| compound | space group | system | method | E$_{f}$ [eV] |
|---|---|---|---|---|
| Li$_{2}$MgHfZrN$_{4}$ | R3m, rhombohedral | neutral N monovacancy (V$_{\mathrm{N}}$), N-rich | ML-DFT (r2SCAN) | 4.01 |
| Y12Ga12Fe5Ge5 | P4/mmm | neutral Ga vacancy, Ga-rich | ML-DFT-PBEsol | 1.56 |
| CaBi$_{2}$HfO$_{6}$ | R3, rhombohedral | neutral O monovacancy (V$_{\mathrm{O}}$), O-rich | ML-DFT (r2SCAN) | 4.19 |
| ZrCu$_{2}$Zn | Fm-3m, cubic | neutral Zn monovacancy (V$_{\mathrm{Zn}}$), Zn-rich | ML-DFT (r2SCAN) | 2.06 |
| BeAl$_{2}$S$_{4}$ | Fd-3m, cubic | neutral Be monovacancy (V$_{\mathrm{Be}}$), Be-rich | ML-DFT (r2SCAN) | 4.65 |
| Sr3WO6 | C2/c | neutral W vacancy, W-rich | ML-DFT (r2SCAN) | 15.59 |
| Sr$_{2}$PdAgN | P4/mmm, tetragonal | neutral N monovacancy (V$_{\mathrm{N}}$), N-rich | ML-DFT (r2SCAN) | 1.52 |
| AlAgMg3As2Se2 | Cc, No. 9 | neutral Se vacancy, Se-rich conditions | ML-hybrid DFT (HSE06) | 3.58 |